Estimates, from a fitted model

# ML-estimated hardness [GPa]; ML-estimated average volume per atom [Å³]; ML-estimated θ_D [kelvin]
Au₂DyGe₂ is 2.3 19.21 209
cubic Al-Ni-V-Cr compound Al₀.₀₈Ni₀.₃₂V₀.₄Cr₀.₂ (Fm3̄m, cubic) is 5.1 12.61 455
Ba-Mn-Sn compound Ba₂Mn₅Sn is 2.9 23.9 222
CeAlSi₀.₁₄Ge₀.₈₆ is 4.5 22.4 364
Ta-Ni compound Ta₆Ni₇ is 11 14.02 317
lutetium gadolinium silver oxide Lu₀.₈Gd₀.₂AgO₂ is 5.1 15.74 267
Ta1.7Mo2.3 is 5.0 16.49 360
sodium dysprosium germanide NaDyGe is 3.5 24.1 283
C12I10O is 1.8 24.9 137
dysprosium europium lithium sulfide DyEuLiS₃ is 2.6 22.2 290
palladium arsenide PdAs₄ is 5.5 19.80 283
orthorhombic aluminum iron germanide Al₅Fe₆Ge (Cmmm, orthorhombic) is 7.3 12.50 532
Y6TeO12 is 9 13.45 515
scandium gallium oxide ScGaO₃ is 12 10.99 614
titanium tungsten carbide TiWC₂ is 29 10.15 688
terbium boride Tb₃B₄ is 10 14.96 432